Machine-learning estimates, not calculations

ML-estimated HSE06 predicts that a chlorine dopant on an oxygen site neighboring an iron dopant on a zirconium site (ClO–FeZr) in baddeleyite (zirconia) has an E_bind (positive = bound) for neutral defects of 4.59 eV.

ML-HSE06 gives a barium dopant on a hafnium site neighboring interstitial chromium (Ba_Hf–Crᵢ) in monoclinic hafnium oxide an E_bind (positive = bound) for Fermi level at the host's own trapped hole's level of -0.3 eV.

ML-HSE06 predicts that a carbon dopant on a phosphorus site neighboring interstitial nickel (C_P–Niᵢ) in ZB indium phosphide has an E_bind (positive = bound) for (C_P-Niᵢ)• formed from C_P′ + Niᵢ•• of 1 eV.

estimated HSE06 gives a hafnium dopant on a gallium site neighboring a hafnium dopant on an indium site (HfGa–HfIn) in monoclinic IGZO (space group P2/m) (an ordered alloy) an E_bind (positive = bound) for neutral defects of -0.03 eV.

surrogate HSE06 gives a barium dopant on a lanthanum site neighboring an iodine dopant on an oxygen site (BaLa–IO) in hexagonal lanthanum oxide (space group P3̄m1) an E_bind (positive = bound) for (Ba_La-I_O)•••••• formed from Ba_La• + I_O••••• of 0.95 eV.

estimated HSE06 gives a nitrogen dopant on an oxygen site neighboring interstitial carbon (N_O–Cᵢ) in wurtzite zinc oxide (space group P6₃mc) an E_bind (positive = bound) for Fermi energy at the valence band edge of 0.24 eV.

estimated HSE06 gives Ge on C's site next to Pt on Si's site in 3C-SiC (space group F-43m) an E_bind (positive = bound) for (Ge_C-Pt_Si)× formed from Ge_C× + Pt_Si× of 0.69 eV.

estimated HSE06 gives a substitutional carbon dopant neighboring a substitutional tellurium dopant (CGe–TeGe) in α-germanium an E_bind (positive = bound) for (C_Ge-Te_Ge)•• formed from C_Ge× + Te_Ge•• of -0.21 eV.

ML-estimated HSE06 predicts that a carbon dopant on a nitrogen site neighboring a carbon dopant on a silicon site (CN–CSi) in β-silicon nitride has an E_bind (positive = bound) for (C_N-C_Si)× formed from C_N× + C_Si× of 1.45 eV.

estimated HSE06 gives interstitial hydrogen neighboring interstitial silicon (Hᵢ–Siᵢ) in diamond cubic silicon (space group Fd3̄m) an E_bind (positive = bound) for (Hᵢ-Siᵢ)• formed from Hᵢ• + Siᵢ× of 2.53 eV.

ML-estimated HSE06 gives a phosphorus dopant on a gallium site neighboring a scandium dopant on a gallium site (PGa–ScGa) in hexagonal gallium nitride an E_bind (positive = bound) for (P_Ga-Sc_Ga)•• formed from P_Ga•• + Sc_Ga× of 0.19 eV.

ML-predicted HSE06 gives F on O's site next to interstitial N in alpha-quartz GeO2 (space group P3121) an E_bind (positive = bound) for Fermi level at the host's own trapped hole's level of -1.8 eV.